Machine-learning estimates, not calculations

We ran ML-estimated HSE06 on F on S's site next to In on Mo's site in 2H-MoS2 (space group P63/mmc) (remark: shallow levels aren't counted) and found that its -1/-2 thermodynamic level (from VBM) is 1.32 eV.
When a nearest-neighbor pair of W in place of one In atom and As substituting for In in zinc-blende InP is calculated with ML-predicted HSE06, the binding energy, neutral complex from neutral partners is 0.4 eV.
We ran ML-estimated HSE06 on the Zn_Ga-N_i pair in β-Ga2O3 and found that its pair binding energy (Zn_Ga(+1) + N_i(+2) → Zn_Ga–N_i(+3)) is 0.26 eV.
We ran estimated HSE06 on W at a site normally held by Si next to the H interstitial in diamond cubic Si (space group Fd-3m) and found that its complex binding energy, W_Si(+1) + H_i(-1) → W_Si–H_i(0) is 1.63 eV.
We ran ML-HSE06 on the As_Ge-K_i pair in germanium and found that its binding energy, neutral complex from neutral partners is 0.11 eV.
When Cl on the O sublattice as a nearest neighbour of Fe occupying one Al site in alpha-Al2O3 (space group R-3c) is calculated with ML-predicted HSE06, the binding energy (positive if they attract) (Fermi level at the valence band's top) is -0.56 eV.
We ran ML-estimated HSE06 on Se occupying one O site adjacent to Hf on the Zr sublattice in monoclinic ZrO2 and found that its pair binding energy for a Fermi level at mid-gap is -0.01 eV.
When a defect pair of C at an interstitial site and vanadium at an interstitial site in 2H-aluminum nitride is calculated with ML-hybrid DFT (HSE06), the E_bind (C_i′ + vanadium_i• -> (C_i–vanadium_i)×, > 0 is attractive) is 3.19 eV.